Machine-learning estimates, not calculations

crystal, method, remark, work of separation [J/m²]
Ce(001) on top of MgB-terminated MgB2(10−14), estimated r²SCAN+rVV10, "this method has passed no lab check, and failed one on pairs that react", 2.95
Ag(001) on top of TaSi2(10−11), estimated r²SCAN+rVV10, "this method has passed no lab check, and failed one on pairs that react", 2.26
fcc Rh(100) covered by monoclinic Sr2Ru3O10(100), estimated r²SCAN+rVV10, -, 1.92
C2/m Ni3Sn4(001) on I4/mmm Pt2Si(101), estimated r²SCAN+rVV10, -, 2.3
α-Pt2Si(101) covered by MAX-phase Ti2AlN(0001), estimated r²SCAN+rVV10, -, 4.39
Cmcm Pd3Te2(010) on R-3 BiI3(01-12), estimated r²SCAN+rVV10, this method failed a lab check: work of separation, 0.73
CuZn(110) on top of C-terminated WC(0001), estimated r²SCAN+rVV10, "this method has passed no lab check, and failed one on pairs that react", 4.02
hexagonal TaSi2(10-10) covered by orthorhombic BaPd(010), estimated r²SCAN+rVV10, -, 1.88
P63/mmc Mg(0001) on Fd-3m LiZn(111), estimated r²SCAN+rVV10, -, 1
Pmmn Cu3Ge(001) on I4/mcm Ta2Si(112), estimated r²SCAN+rVV10, -, 3.96
tetragonal CuAlS2(110) covered by cubic BaF2(110), estimated r²SCAN+rVV10, -, 0.35
P63/mmc Ti(10-10) on Pbcn FeAl3Si2(100), estimated r²SCAN+rVV10, -, 3.94
rhombohedral Ge4As2Te7(0001) covered by tetragonal TiAlN2(001) [rock salt (100)], estimated r²SCAN+rVV10, this method failed a lab check: work of separation, 1.08
ferroelectric orthorhombic ZrO2(100) covered by tetragonal Co2B(110), estimated r²SCAN+rVV10, this method failed a lab check: work of separation, 2.28
chalcopyrite AgInTe2(110) covered by trigonal ThCu2P2(10-11), estimated r²SCAN+rVV10, -, 0.65
tetragonal Ta2B(101) covered by delafossite PtCoO2(11-20), estimated r²SCAN+rVV10, -, 4.39